crystal	symmetry	theory	formation energy [eV/atom]
Mg4IrGa	I4/mcm	ML-r²SCAN	-0.30
hexagonal Sr3Ca2Pb3	P63/mcm, No. 193	ML-r²SCAN	-0.67
CrCuPoAuSe6	P-1	ML-r²SCAN	-0.26
monoclinic Ag3BiCl7	Cm, No. 8	ML-r2SCAN+rVV10	-0.79